Source of all values: a machine-learned model estimating the named method's output, not calculations or measurements. Some random noise has been added.

Estimated trap binding energy (last interstitial only, all species neutral, positive if trapped) for a single TeV defect in Ge with interstitial tungsten attached (surrogate HSE06): 2.95 eV.
Within the surrogate HSE06 approximation, the association energy (neutral defects, positive = bound) for a defect pair of Co on a lattice site and vanadium on a lattice site in Si-I takes the value 2.5 eV.
The surrogate HSE06 data give the binding energy (positive if they attract) (between neutral defects) for the complex formed by a substitutional hydrogen impurity and a substitutional rhenium impurity in Si-I as about 2.4 eV.
Here the interstitial detachment energy (cost of moving the added interstitial far from the cluster, all species neutral) for the defect in Si (silicon) made by adding sodium at an interstitial site to a vacancy whose nearest neighbours include four P is given by surrogate HSE06 as about 3.3 eV.
At the surrogate HSE06 level, the total binding energy (fully separated minus clustered, neutral charge states throughout) for the vacancy-centred SeTe3V cluster in diamond cubic Si is 10.9 eV.
For Ca on Ge's site next to Ga on Si's site in zinc-blende SiGe (F-43m, an ordered alloy), the surrogate HSE06 binding energy of the complex (neutral defects, positive = bound) is 0.9 eV.
Within the surrogate HSE06 approximation, the pairing energy (neutral defects, positive = bound) for Co on Si's site next to Co on Si's site in diamond cubic Si (Fd-3m) takes the value about 0.4 eV.
Result for H on Si's site next to interstitial S in zinc-blende SiGe (F-43m, an ordered alloy), surrogate HSE06 level, binding energy (positive if they attract) (between neutral defects): 2.8 eV.
The surrogate HSE06 prediction for the trap binding energy (last interstitial only, all species neutral, positive if trapped) of interstitial chlorine held at a single Mg2V defect in diamond-cubic Ge (Fd-3m) is 2.8 eV.
In the surrogate HSE06 description of a Co_i-F_Ge pair in germanium (Ge), the binding energy of the complex for neutral pair from neutral constituents (energy cost of separating the pair) is about 2.2 eV.
Using surrogate HSE06, we find that the binding energy of the complex (isolated defects minus complex) for neutral pair from neutral constituents for interstitial zirconium paired with interstitial vanadium in zinc-blende GeSi (an ordered alloy) is 1.0 eV.
Method: surrogate HSE06; property: binding energy E_b for neutral defects (energy cost of separating the pair); structure: the N_Ge–Hfᵢ center in zincblende Si₀.₅Ge₀.₅ (alloy in an ordered configuration); value: 2.5 eV.
The value we adopt for the surrogate HSE06 Eb for neutral pair from neutral constituents (positive means attraction) of a complex of a Co-on-Ge substitution and a Li-on-Si substitution in zinc-blende Si0.5Ge0.5 (an ordered alloy) is 1.2 eV.
Our surrogate HSE06 estimate of the binding energy (positive if they attract) (between neutral defects) for the Ga_{Si}-Nb_{i} associate in zincblende Si0.5Ge0.5 (ordered alloy phase) is 1.8 eV.
Here the stepwise interstitial binding energy for the Mn_i defect bound to a cluster of one N substituted next to a vacancy in Si (remark: all defects neutral) is given by surrogate HSE06 as about 2.97 eV.
